Estimates for ideal, clean interfaces

{"formula": "Fe(110)/LaAlO3(10−14)", "xc": "surrogate r²SCAN+rVV10", "remark": "this method failed a lab check: a work of adhesion's change between two substrates", "work of separation [J/m²]": 1.5}
{"formula": "LaSb(100) deposited on CaZnF4(001)", "xc": "surrogate r²SCAN+rVV10", "remark": "this method failed a lab check: work of separation", "work of separation [J/m²]": 0.85}
{"formula": "P63/mmc Hf(10-10) on Pbcn MgNb2O6(110)", "xc": "surrogate r²SCAN+rVV10", "remark": "this method failed a lab check: work of separation", "work of separation [J/m²]": 3.09}
{"formula": "Pm-3n V3Si(100) on P42/mnm SnO2(100)", "xc": "surrogate r²SCAN+rVV10", "remark": "this method failed a lab check: work of separation", "work of separation [J/m²]": 3.65}
{"formula": "LaPd3(111) deposited on Zn(0001)", "xc": "surrogate r²SCAN+rVV10", "work of separation [J/m²]": 2.09}
{"formula": "ThN(100) deposited on MgGeP2(100)", "xc": "surrogate r²SCAN+rVV10", "remark": "this method failed a lab check: work of separation", "work of separation [J/m²]": 1.83}
{"formula": "Im-3m Cs(100) on P42/ncm AuI(001)", "xc": "surrogate r²SCAN+rVV10", "remark": "this method failed a lab check: work of separation", "work of separation [J/m²]": 0.66}
{"formula": "Pt(111) deposited on CuInSe2(110)", "xc": "surrogate r²SCAN+rVV10", "remark": "this method failed a lab check: work of separation", "work of separation [J/m²]": 1.68}
{"formula": "C2/m Nb6C5(11-1) on R-3c Zr3O(10-11)", "xc": "surrogate r²SCAN+rVV10", "work of separation [J/m²]": 4.02}
{"formula": "P-3m1 Co2AlSi2(11-20) on Fm-3m Al(100)", "xc": "surrogate r²SCAN+rVV10", "work of separation [J/m²]": 2.78}
{"formula": "Pm-3m NdCd(100) on I4/mmm HfH2(112)", "xc": "surrogate r²SCAN+rVV10", "work of separation [J/m²]": 2.18}
{"formula": "Pd3S(001) deposited on RuO2(110)", "xc": "surrogate r²SCAN+rVV10", "work of separation [J/m²]": 1.49}
{"formula": "Rb2PtCl6(111) deposited on Ge(111)", "xc": "surrogate r²SCAN+rVV10", "work of separation [J/m²]": 0.56}
{"formula": "PrPt2(100) deposited on LaN(100)", "xc": "surrogate r²SCAN+rVV10", "remark": "this method failed a lab check: work of separation", "work of separation [J/m²]": 2.17}
{"formula": "Zr5Ge3(10-10) deposited on ZnAl2O4(110)", "xc": "surrogate r²SCAN+rVV10", "remark": "this method failed a lab check: work of separation", "work of separation [J/m²]": 2.53}
{"formula": "R-3m MoB2(10-14) on Cmcm TiSi2(001)", "xc": "surrogate r²SCAN+rVV10", "work of separation [J/m²]": 2.85}
{"formula": "Pb2OClF(001) deposited on ZnGeAs2(101)", "xc": "surrogate r²SCAN+rVV10", "work of separation [J/m²]": 0.54}
{"formula": "YSi(010) deposited on Co2MnSi(110)", "xc": "surrogate r²SCAN+rVV10", "work of separation [J/m²]": 2.62}
{"formula": "Re(10-10) deposited on HfSiS(001)", "xc": "surrogate r²SCAN+rVV10", "work of separation [J/m²]": 1.95}
{"formula": "Pm-3m HfRu(110) on Pnma LaRhO3(100)", "xc": "surrogate r²SCAN+rVV10", "remark": "this method failed a lab check: work of separation", "work of separation [J/m²]": 4.5}
{"formula": "Sn(110) deposited on FeNi3(111)", "xc": "surrogate r²SCAN+rVV10", "work of separation [J/m²]": 2.65}
{"formula": "ZrMo2(100) deposited on V3Sn(100)", "xc": "surrogate r²SCAN+rVV10", "work of separation [J/m²]": 4.65}
{"formula": "fcc Co(100) deposited on CaGeN2(110)", "xc": "surrogate r²SCAN+rVV10", "remark": "this method failed a lab check: work of separation", "work of separation [J/m²]": 2.1}
{"formula": "FeAl6(001) deposited on tetragonal HfO2(101)", "xc": "surrogate r²SCAN+rVV10", "remark": "this method failed a lab check: work of separation", "work of separation [J/m²]": 1.54}
{"formula": "TiC(100) deposited on Ru2B3(10-11)", "xc": "surrogate r²SCAN+rVV10", "work of separation [J/m²]": 3.26}
{"formula": "Pm-3m SrMg(110) on Pm-3m NbIr3(100)", "xc": "surrogate r²SCAN+rVV10", "work of separation [J/m²]": 3.01}
{"formula": "TaRu(111) deposited on TaSi2(0001)", "xc": "surrogate r²SCAN+rVV10", "work of separation [J/m²]": 4.75}
{"formula": "Zr5Ge3(10-10) deposited on NaLuS2(10-14)", "xc": "surrogate r²SCAN+rVV10", "remark": "this method failed a lab check: work of separation", "work of separation [J/m²]": 1.61}
{"formula": "Tm(10-10) deposited on Ru2Si(010)", "xc": "surrogate r²SCAN+rVV10", "work of separation [J/m²]": 3.99}
{"formula": "Ta5N6(0001) deposited on SrPd5(0001)", "xc": "surrogate r²SCAN+rVV10", "work of separation [J/m²]": 3.54}
{"formula": "Li(110) deposited on CaMoO4(112)", "xc": "surrogate r²SCAN+rVV10", "remark": "this method failed a lab check: work of separation", "work of separation [J/m²]": 1.52}
{"formula": "P-4m2 AlInAs2(100) [zincblende (110)] on Amm2 KNbO3(100)", "xc": "surrogate r²SCAN+rVV10", "work of separation [J/m²]": 0.34}